Machine-learning estimates, not calculations

Task: estimate the estimated HSE06 result for the Ag_Si-Se_Si pair in diamond cubic Si in Fd-3m.
Answer: binding energy (positive if they attract) (Ag_Si(-1) + Se_Si(0) → Ag_Si–Se_Si(-1)) 2.07 eV

Q: What does ML-HSE06 give for P on Si's site next to W on Si's site in 4H-SiC?
A: The fixed-charge binding energy (q = 0) is 0.61 eV.

Task: estimate the estimated HSE06 result for an empty Si lattice site in the first coordination shell of Sn occupying one Si site in α-quartz SiO2.
Answer: fixed-charge binding energy for Sn_Si(0) + v_Si(0) + h⁺ → Sn_Si–v_Si(+1) 2.55 eV

Task: estimate the ML-HSE06 result for a nearest-neighbor pair of a Li interstitial and interstitial H in zinc-blende GaAs.
Answer: binding energy with pair and constituents neutral 1.69 eV

Task: estimate the estimated HSE06 result for the N monovacancy paired with the O_i defect at nearest-neighbour distance in β-Si3N4.
Answer: complex binding energy, v_N(+1) + O_i(+1) → v_N–O_i(+2) 3.03 eV

Task: estimate the ML-HSE06 result for a nearest-neighbor pair of Si replacing a Sn atom and substitutional N on the O sublattice in rutile SnO2 in P42/mnm.
Answer: binding energy of the +2 complex 1.32 eV

Task: estimate the surrogate HSE06 result for a nearest-neighbor pair of a W_Be substitution and gallium replacing an oxygen atom in wurtzite BeO.
Answer: binding energy of the 0 complex 4.01 eV

Q: What does ML-HSE06 give for a nearest-neighbor pair of a Si_Hf substitution and Fe in place of one Hf atom in monoclinic HfO2?
A: The stabilization energy of the pair in Fe_Hf(-1) + Si_Hf(0) → Fe_Hf–Si_Hf(-1) is 0.31 eV.

Q: What does ML-HSE06 give for the O_N-Sn_Al complex in wurtzite AlN?
A: The charge-neutral pair binding energy is 2.97 eV.

Task: estimate the ML-HSE06 result for O occupying one P site and the Co_i defect on neighbouring sites in zinc-blende InP.
Answer: binding energy (positive if they attract) (O_P(0) + Co_i(+1) + e⁻ → O_P–Co_i(0)) 0.67 eV

Q: What does ML-estimated HSE06 give for the Ga_Al-Si_Al complex in zinc-blende AlAs?
A: The complex binding energy, Ga_Al(0) + Si_Al(+1) → Ga_Al–Si_Al(+1) is 0.03 eV.

Q: What does surrogate HSE06 give for Si on Se's site next to Ti on Zn's site in sphalerite ZnSe?
A: The fixed-charge binding energy for Si_Se(-2) + Ti_Zn(+1) → Si_Se–Ti_Zn(-1) is 1.29 eV.

Task: estimate the surrogate HSE06 result for a complex of the C interstitial and one Zr atom in place of a host Al atom at nearest-neighbour separation in α-Al2O3.
Answer: charge-conserving binding energy for Zr_Al(+1) + C_i(+1) → Zr_Al–C_i(+2) 0 eV

Q: What does estimated HSE06 give for the Fe interstitial with substitutional Mg on the Zr site as its nearest neighbour in HfZrO4 in Pc (an ordered alloy)?
A: The binding energy (positive if they attract) (Mg_Zr(-2) + Fe_i(0) → Mg_Zr–Fe_i(-2)) is 0.36 eV.

Q: What does surrogate HSE06 give for the F_O-C_i pair in cubic Y2O3?
A: The energy lowering upon pairing, F_O(+1) + C_i(0) → F_O–C_i(+1) is 0.32 eV.

Task: estimate the ML-estimated HSE06 result for the Zr_Ga-Cu_i complex in beta-Ga2O3 in C2/m.
Answer: E_B (neutral) 0.92 eV

Task: estimate the surrogate HSE06 result for beryllium substituting for zinc next to magnesium substituting for zinc in wurtzite ZnO.
Answer: binding energy (positive if they attract) (Be_Zn(+1) + Mg_Zn(0) → Be_Zn–Mg_Zn(+1)) 0 eV

Task: estimate the ML-predicted HSE06 result for Sb on Ge's site next to Ti on Ge's site in rutile GeO2.
Answer: binding energy of the complex formed via Sb_Ge(+1) + Ti_Ge(0) → Sb_Ge–Ti_Ge(+1) 0.05 eV

Task: estimate the ML-estimated HSE06 result for tantalum in place of one cadmium atom beside substitutional sodium on the cadmium sublattice in zinc-blende CdTe.
Answer: binding energy of the 0 complex 0.32 eV

Task: estimate the ML-estimated hybrid DFT (HSE06) result for Se on C's site next to interstitial vanadium (V, which isn't a vacancy) in C in Fd-3m.
Answer: binding energy for (Se(C)-vanadium(i))^{4+} formed from Se(C)^{2+} + vanadium(i)^{2+} (energy released on pairing) -2.81 eV

Q: What does surrogate HSE06 give for one Be atom in place of a host Zn atom and one I atom in place of a host Te atom side by side in sphalerite ZnTe?
A: The fixed-charge binding energy (q = +1) is 0.09 eV.

Task: estimate the estimated HSE06 result for the C_N-Y_Si complex in orthorhombic Si2N2O.
Answer: binding energy for all-neutral constituents 0.54 eV

Q: What does ML-estimated HSE06 give for a complex of B in place of one W atom and N at a S site in tungstenite (WS2) in P63/mmc?
A: The fixed-charge binding energy for B_W(-2) + N_S(-1) → B_W–N_S(-3) is -1.09 eV.

Q: What does estimated HSE06 give for a single F atom replacing N and the Be_i defect on neighbouring sites in wurtzite GaN in P63mc?
A: The binding energy of the pair in charge state +4 is -1.8 eV.